Estimates, from a fitted model

# ML-estimated band gap [eV]; ML-estimated hardness [gigapascals]; ML-estimated Debye temperature [K]
F<sub>2</sub>: 6.13 0.52 160
Pb<sub>5</sub>(FeS<sub>3</sub>)<sub>3</sub>F: 0.81 1.4 200
Te<sub>2</sub>ZnPbO<sub>7</sub>: 2.84 5.8 320
GaAlSb1.9Bi0.1: 0.95 3.9 270
Bi1.9As0.1Se3: 0.52 1.1 170
Na<sub>3</sub>NiSnAsO<sub>7</sub>: 3.33 3.2 430
In<sub>0.2</sub>Al<sub>0.8</sub>GaS<sub>3</sub>: 3.30 3.9 310
La2As3N7: 2.79 7.1 410
Rb<sub>2</sub>Pb<sub>2</sub>O<sub>3</sub>: 2.31 1.8 170
orthorhombic CsCuHfS<sub>0.6</sub>Se<sub>2.4</sub> [Cmcm, No. 63]: 1.19 2.2 190
Li<sub>0.65</sub>Bi<sub>0.45</sub>BrI: 2.06 0.65 130
Mg<sub>0.9</sub>S<sub>0.85</sub>Ga<sub>0.15</sub>P<sub>0.1</sub>: 3.34 3.2 450
CsSn0.1Ge0.9Br3: 2.36 0.74 140
PrCsS<sub>3</sub>: 2.45 1.9 210
I<sub>2</sub>O<sub>7</sub>: 3.11 3.0 270
CdSiAg<sub>2</sub>Se<sub>4</sub>: 2.01 1.6 180
CdSb2Te: 0.32 1.4 160
BeGeAs<sub>2</sub>: 1.44 9 410
Bi<sub>3</sub>S<sub>2</sub>NO<sub>11</sub>: 3.61 2.3 260
K2MgTe2: 3.17 0.74 160
Li<sub>3</sub>Ta<sub>4</sub>Sc<sub>3</sub>O<sub>16</sub>: 4.76 8 450
BaGdAgSe<sub>3</sub>: 2.10 1.8 210
Br<sub>1.2</sub>Cl<sub>4.8</sub>Pb<sub>4</sub>Se: 2.71 0.48 140
YBiSSeO: 0.60 2.4 220
Cs<sub>2</sub>TiCu<sub>2</sub>S<sub>4</sub>: 2.29 2.7 240
K<sub>2</sub>Al<sub>2</sub>GeO<sub>6</sub>: 5.65 6.3 460
Ta<sub>3</sub>Mn<sub>4</sub>AlO<sub>13</sub>: 3.20 9 450
C0.33Si0.67: 1.62 19 930
Pd<sub>0.05</sub>Pb<sub>0.95</sub>Se<sub>0.35</sub>S<sub>0.2</sub>I<sub>0.45</sub>: 1.06 0.68 140
Cu<sub>1.43</sub>Co<sub>1.57</sub>O<sub>4</sub>: 0.83 8 450
As0.2EuP1.8Zn2: 1.26 5.0 320
Cd0.2Ca4.8B3O9F: 6.04 6.3 500